1. InNi<sub>4</sub>As<sub>2</sub> (indium nickel arsenide) (R3m): ML-r2SCAN bulk over shear modulus 3.04